# Surrogate-model predictions

At the ML-r2SCAN+rVV10 level, Al$_7$RuC$_{16}$O$_{48}$ (P1) shows a predicted energy band gap of 1.07 eV.